compound; space group; functional; result
NaMnAs; P4/nmm; ML-r2SCAN and HSE06; ε_∞ 7.8
LaCa2TaN4; Pmn21; ML-r2SCAN; ε_∞ 5.3
orthorhombic BaPb₂SnS₄; Imma; ML-HSE06; ε_∞ 11
monoclinic Na₃Np₂PuSe₆; C2/m; ML-r2SCAN; r2SCAN high-frequency relative permittivity 6.7
orthorhombic SnICl; Pnma; ML-HSE06; ε_∞ 5.9
monoclinic FeNbO₂F₄; P2₁; ML-r2SCAN+U and HSE06; ε_∞ 3.3
Sr2NiTeO6; I4/m; ML-HSE06; ε_∞ 3.8
monoclinic V(GaF₄)F; C2/c; ML-HSE06; ε_∞ 2.2
rhombohedral W₃Si₂O₁₃; R3̄; ML-r2SCAN; r2SCAN high-frequency relative permittivity 4.3
monoclinic La₇Na₈InO₁₆; Cm; ML-B3LYP; ε_∞ 3.3
triclinic Nd₂CdHgGe₂O₉; P1̄; ML-r2SCAN; ε_∞ 4.0
trigonal InAl₂F₉; P3̄c1; ML-HSE06; ε_∞ 2.0
cubic Pb₂HoAl₃O₈; Pn3̄m; ML-r2SCAN0; ε_∞ 3.3
monoclinic La₂ScAlO₆; P2₁/c; ML-r2SCAN; r2SCAN high-frequency relative permittivity 4.5
rhombohedral bismuth oxysulfide (Bi₂O₂S); R3̄m; ML-r2SCAN; r2SCAN high-frequency relative permittivity 10
orthorhombic silver niobate (AgNbO₃); Cmcm; ML-HSE06; ε_∞ 6.1
monoclinic Ca₂Nb₅InO₁₆; C2; ML-r2SCAN; ε_∞ 4.8
LaInS3; P21/m; ML-HSE06; ε_∞ 6.2
triclinic SrCaU₃Mn₃P₆O₂₄; P1̄; ML-r2SCAN+U and HSE06; ε_∞ 3.1
orthorhombic Cu₂ZnSiSe₂S₂; Pmn2₁; ML-r2SCAN and r2SCAN+rVV10; ε_∞ 7.3
CrPo2Sb3Se6; P1; ML-r2SCAN; ε_∞ 18
Mg3TeO6; R3; ML-r2SCAN; r2SCAN high-frequency relative permittivity 3.2
monoclinic YCrN₃; C2/c; ML-HSE06; ε_∞ 7.3
monoclinic Sr₂Y₁₄Ta₂TcWO₃₃; P2; ML-HSE06; ε_∞ 3.9